Estimated by a model fitted to DFT

| Formula | Functional | Remark | Work of separation [J/m²] |
|---|---|---|---|
| orthorhombic BiTi8O7 (010) on an orthorhombic Y3TaO7 (100) substrate | estimated r²SCAN+rVV10 | this method failed a lab check: work of separation | 1.15 |
| fcc Au (110) on a hexagonal MoTe2 (0001) substrate | estimated r²SCAN+rVV10 | this method failed a lab check: work of separation | 0.91 |
| antifluorite Mg2Si (110) on a layered antiperovskite Na4OI2 (001) substrate | estimated r²SCAN+rVV10 | - | 0.19 |
| hexagonal NbAu2 (10-10) on a cubic C (110) substrate | estimated r²SCAN+rVV10 | this method failed a lab check: work of separation | 5.11 |
| cubic Ir (111) on a rhombohedral Al2O3 (0001) substrate | estimated r²SCAN+rVV10 | this method failed a lab check: work of separation | 1.85 |
| zinc-blende BeTe (100) on a cubic CaTe (100) substrate | estimated r²SCAN+rVV10 | - | 0.5 |
| cubic YSb (100) on a cubic Xe (111) substrate | estimated r²SCAN+rVV10 | this method failed a lab check: work of separation | 0.17 |
| fcc Ag (111) on an orthorhombic Cs2P3 (001) substrate | estimated r²SCAN+rVV10 | this method failed a lab check: work of separation | 0.33 |
| Fm-3m Pt(110) on P63/mcm Sc5Ge3(0001) | estimated r²SCAN+rVV10 | - | 5.68 |
| P63/mmc Ti(10-11) on P4/nmm ThOS(001) | estimated r²SCAN+rVV10 | this method failed a lab check: work of separation | 2.46 |
| cubic NiAl (110) on a hexagonal Ta2GaC (0001) substrate | estimated r²SCAN+rVV10 | - | 4.48 |
| cubic ScPt3 (100) on a cubic Sr3SnO (100) substrate | estimated r²SCAN+rVV10 | - | 2.47 |
| orthorhombic Cu3Sn (100) on a tetragonal PdHg (101) substrate | estimated r²SCAN+rVV10 | - | 2.18 |
| CaCu5-type YCo5 (10-10) on a cubic RbBr (100) substrate | estimated r²SCAN+rVV10 | this method failed a lab check: work of separation | 0.6 |
| P-3m1 SrMg2Bi2(0001) on Fm-3m SrF2(111) | estimated r²SCAN+rVV10 | - | 0.61 |
| Pt (001)/N-terminated Ti3AlN (001) (antiperovskite type) interface | estimated r²SCAN+rVV10 | this method has passed no lab check, and failed one on pairs that react | 4.75 |
| hexagonal PdTe (0001) on a β-W (100) substrate | estimated r²SCAN+rVV10 | - | 3.94 |
| hexagonal Na3As (10-10) on an orthorhombic TcP3 (100) substrate | estimated r²SCAN+rVV10 | - | 0.71 |
| cubic Fe (110) on an orthorhombic Mo2C (010) substrate | estimated r²SCAN+rVV10 | - | 4.56 |
| bcc V (100) on a tetragonal PbTiO3 (100) substrate | estimated r²SCAN+rVV10 | this method failed a lab check: work of separation | 3.08 |
| tetragonal TaO2 (110) on a fergusonite GdNbO4 (010) substrate | estimated r²SCAN+rVV10 | this method failed a lab check: work of separation | 1.56 |
| Fm-3m LaSe(100) on P42/mnm IrO2(100) | estimated r²SCAN+rVV10 | - | 3.44 |
| B27-TiB (101) on an orthorhombic Li2PdO2 (001) substrate | estimated r²SCAN+rVV10 | this method failed a lab check: work of separation | 3.39 |
| tetragonal AlInAs2 (100) [zincblende (110)] on a cubic CaTe (100) substrate | estimated r²SCAN+rVV10 | - | 0.34 |